Machine-learning estimates, not calculations

crystal; symmetry; system; functional; remark; result
zinc-blende gallium monoarsenide; F4̄3m; Na–C defect pair (Na_Ga–C_Ga); ML-predicted HSE06; -; E_b (> 0 is attractive) for neutral pair from neutral constituents 2.16 eV
orthorhombic disilicon dinitride oxide; Cmc2₁; Cl–Cl defect pair (Clᵢ–Cl_O); ML-HSE06; -; E_b (> 0 is attractive) for E_F at midgap 1.88 eV
A-type lanthanum sesquioxide; -; Mn–F defect pair (Mn_La–F_O); ML-predicted HSE06; -; E_b (> 0 is attractive) for (F_O–Mn_La)••• from F_O• + Mn_La•• 0.02 eV
tetragonal germanium(IV) oxide; -; Ni–Mn defect pair (Ni_Ge–Mn_Ge); ML-HSE06; -; E_b (> 0 is attractive) for (Mn_Ge–Ni_Ge)′′′ from Mn_Ge′ + Ni_Ge′′ -0.57 eV
2H-moly disulfide; -; P–N defect pair (P_Mo–N_S); surrogate HSE06; shallow levels aren't counted; double acceptor level (-/2-) above E_v 0.83 eV
monoclinic hafnium(IV) oxide; -; P–In defect pair (P_Hf–In_Hf); surrogate HSE06; -; E_b (> 0 is attractive) for (In_Hf–P_Hf)× from In_Hf′ + P_Hf• 0.52 eV
ceria (ceric oxide); -; F–Cl defect pair (F_O–Cl_O); estimated HSE06; -; E_b (> 0 is attractive) for neutral pair from neutral constituents 0.13 eV
cubic scandium sesquioxide; Ia3̄; Cu–Ag defect pair (Cu_Sc–Ag_Sc); ML-predicted HSE06; -; E_b (> 0 is attractive) for (Ag_Sc–Cu_Sc)′′′ from Ag_Sc′′ + Cu_Sc′ -0.01 eV